Within ML-r²SCAN+U and HSE06, BiTiTaO6 [P42nm] is found to have a maximum longitudinal piezoelectric modulus e of 1.10 C/m².
Within ML-DFT-r2SCAN, Ca2Y2O5 [I-4] is found to have a maximum longitudinal piezoelectric modulus e of 0.59 C/m².
Sr14Li4W3O35 [C2] was studied in ML-DFT-r2SCAN, where its maximum longitudinal piezoelectric modulus e equals 0.39 C/m².
La13Al3O24 [C2] was studied in ML-r²SCAN and HSE06, where its maximum longitudinal piezoelectric modulus e equals 0.42 C/m².
Within ML-DFT-r2SCAN, AgPtAsS2 [Cmc21] is found to have a maximum longitudinal piezoelectric modulus e of 0.40 C/m².
Within ML-DFT-r2SCAN, Ag2Al2O3S [C2] is found to have a maximum longitudinal piezoelectric modulus e of 0.45 C/m².
ordered Bi2Te2.5Se0.5 [Cm] was studied in ML-r²SCAN+rVV10 and r²SCAN, where its maximum longitudinal piezoelectric modulus e equals 0.40 C/m².
Within ML-PBEsol+U, EuHgSnS4 [Ama2] is found to have a maximum longitudinal piezoelectric modulus e of 0.35 C/m².
Within ML-r²SCAN+U and HSE06, ZnMo4O12 [P1] is found to have a maximum longitudinal piezoelectric modulus e of 3.75 C/m².
Li2Al2Se3Te [C2] was studied in ML-DFT-r2SCAN, where its maximum longitudinal piezoelectric modulus e equals 0.18 C/m².
Al7Zn15Cd4Ag7S33 [I-42m] was studied in ML-DFT-r2SCAN, where its maximum longitudinal piezoelectric modulus e equals 0.21 C/m².
Within ML-DFT-r2SCAN, AgZn2LuO4 [I-42m] is found to have a maximum longitudinal piezoelectric modulus e of 0.57 C/m².
Within ML-DFT-r2SCAN, Ca2AlTiSi2O9F [P1] is found to have a maximum longitudinal piezoelectric modulus e of 0.25 C/m².
Ca2MgV3Cr2O12 [I41md] was studied in ML-r²SCAN+U and HSE06, where its maximum longitudinal piezoelectric modulus e equals 1.14 C/m².
Si3P4 [P-43m] was studied in ML-r²SCAN+rVV10 and r²SCAN, where its maximum longitudinal piezoelectric modulus e equals 0.25 C/m².
Within ML-r²SCAN+U and HSE06, Ni4TiGeO8 [F-43m] is found to have a maximum longitudinal piezoelectric modulus e of 0.07 C/m².
Within ML-r²SCAN+rVV10 and r²SCAN, Sr2SnSbAs [Cmc21] is found to have a maximum longitudinal piezoelectric modulus e of 0.21 C/m².
Within ML-DFT-r2SCAN, CdZn2S3 [Fdd2] is found to have a maximum longitudinal piezoelectric modulus e of 0.24 C/m².
Within ML-DFT-r2SCAN, Ba3Ga4O9 [Cmm2] is found to have a maximum longitudinal piezoelectric modulus e of 0.36 C/m².
stannite CuZn2InSe4 was studied in ML-DFT-r2SCAN, where its maximum longitudinal piezoelectric modulus e equals 0.07 C/m².
CdBeS2 [Pmc21] was studied in ML-DFT-r2SCAN, where its maximum longitudinal piezoelectric modulus e equals 0.22 C/m².
Within ML-DFT-r2SCAN, CsGe2N3 [Cmc21] is found to have a maximum longitudinal piezoelectric modulus e of 0.21 C/m².
Cd2MgSe3 [P-4m2] was studied in ML-r²SCAN+rVV10 and r²SCAN, where its maximum longitudinal piezoelectric modulus e equals 0.27 C/m².
TlCoAsO4 [P21] was studied in ML-r²SCAN+U and HSE06, where its maximum longitudinal piezoelectric modulus e equals 0.30 C/m².